Properties predicted by machine learning for real and hypothetical materials

Q: What does ML-r²SCAN+rVV10 give for KCu3WS4 (space group P2)?
A: The direction-averaged phonon thermal conductivity of the isotopically pure crystal at 300 K from the Boltzmann transport equation with r2SCAN is 0.8 W/(m·K).

Task: estimate the ML-r²SCAN+rVV10 result for RbTiCdAs2 (space group Cmmm) (T/K = 300).
Answer: lattice thermal conductivity κl in the absence of isotopic disorder 2.0 W/(m·K)